Surrogate-model predictions

N_i–S_Si in 4H-SiC was studied in surrogate HSE06 hybrid DFT (remark: shallow levels aren't counted), where its transition level ε(0/1+) measured from the VBM equals 2.36 eV.
Mg_Si–In_Si in β-Si3N4 was studied in surrogate HSE06 hybrid DFT (remark: shallow levels aren't counted), where its transition level ε(0/1+) measured from the VBM equals 0.16 eV.
P_Hf–Lu_Hf in o-HfO2 (Pca2_1, no. 29) was studied in estimated HSE06 hybrid DFT (remark: shallow levels aren't counted), where its transition level ε(4−/2−) measured from the VBM equals 5.23 eV.
Within ML-estimated HSE06 hybrid DFT, Sc_Al–C_Al in α-Al2O3 (remark: shallow levels aren't counted) is found to have a transition level ε(5−/4−) measured from the VBM of 7.15 eV.
Within ML-estimated HSE06 hybrid DFT, interstitial K next to interstitial N in cubic Y2O3 (Ia-3) (remark: shallow levels aren't counted) is found to have a transition level ε(0/1+) measured from the VBM of 2.26 eV.
Within ML-estimated HSE06 hybrid DFT, S_Si–B_Si in diamond cubic Si (remark: shallow levels aren't counted) is found to have a transition level ε(0/1+) measured from the VBM of 0.84 eV.
Within ML-estimated HSE06 hybrid DFT, P_N–Ba_Ga in hexagonal GaN (remark: shallow levels aren't counted) is found to have a transition level ε(1+/4+) measured from the VBM of 0.49 eV.
Within surrogate HSE06 hybrid DFT, Re_Ga–In_Ga in cubic GaAs (remark: shallow levels aren't counted) is found to have a transition level ε(1+/2+) measured from the VBM of 0.23 eV.
Within ML-predicted HSE06 hybrid DFT, La_Mg–C_Mg in cubic magnesium oxide (MgO) (Fm-3m, no. 225) (remark: shallow levels aren't counted) is found to have a transition level ε(4−/2−) measured from the VBM of 6.11 eV.
Cu_i–Li_B in h-BN (P6_3/mmc, no. 194) was studied in ML-predicted HSE06 hybrid DFT (remark: shallow levels aren't counted), where its transition level ε(1−/0) measured from the VBM equals 2.11 eV.
Within ML-predicted HSE06 hybrid DFT, Al on In's site next to Li on In's site in InGaZnO4 (P2/m) (an ordered alloy) (remark: shallow levels aren't counted) is found to have a transition level ε(2−/1−) measured from the VBM of 1.21 eV.
Sc_Al–As_N in 2H-AlN was studied in ML-predicted HSE06 hybrid DFT (remark: shallow levels aren't counted), where its transition level ε(1+/2+) measured from the VBM equals 0.85 eV.
Within ML-predicted HSE06 hybrid DFT, Si_O–Be_La in rhombohedral AlLaO3 (R-3c, no. 167) (remark: shallow levels aren't counted) is found to have a transition level ε(1−/1+) measured from the VBM of 3.01 eV.
Within ML-predicted HSE06 hybrid DFT, V_P–N_P in zinc-blende InP (remark: shallow levels aren't counted) is found to have a transition level ε(1−/1+) measured from the VBM of 1.07 eV.
Within estimated HSE06 hybrid DFT, Ta_Zr–Ta_Zr in monoclinic ZrO2 (P2_1/c, no. 14) (remark: shallow levels aren't counted) is found to have a transition level ε(1−/0) measured from the VBM of 5.19 eV.